Machine-learning estimates for possibly hypothetical materials (not simulated directly).

Calculations on a-Si₀.₆₄Al₀.₃₆O₁.₂₈N₀.₃₆ with ML-hybrid DFT (HSE06) (remark: a learned potential made the glass) yield an estimated Eg (with band tails) of 4.8 eV.